These calculated values have been blurred a little, so none is exact

## diamond cubic Si (Fd-3m), interstitial N next to interstitial O
approximate HSE06 results
binding energy (positive if they attract) (between neutral defects): 1.3 eV

## monoclinic hafnium oxide (P21/c), complex formed by a hydrogen interstitial and a substitutional scandium impurity at the hafnium site
approximate HSE06 results
binding energy (positive if they attract) (between neutral defects): 5.7 eV

## 4H-SiC (P63mc), vanadium (V, which isn't a vacancy) on Si's site next to a vacancy of C
approximate HSE06 results
binding energy (positive if they attract) (vanadium_Si(0) + v_C(0) → vanadium_Si–v_C(0)): 2 eV

## α-alumina (R-3c), complex formed by a substitutional silicon impurity at the aluminum site and a substitutional chlorine impurity at the oxygen site
approximate HSE06 results
remark: Cl_O–Si_Al(-2) has rearranged away from the named sites; the host may rearrange around Cl_O–Si_Al(-2); the host may rearrange around Cl_O(-1)
binding energy (positive if they attract) (Cl_O(-1) + Si_Al(-1) → Cl_O–Si_Al(-2)): 2.12 eV